Output of a DFT surrogate for materials that may not exist (not first-principles results):

With ML-r²SCAN with HSE06 band edges, we obtain for AlGaN2(10-10) contacted by Eu (remark: this method failed a lab check) an electron barrier of 1.8 eV.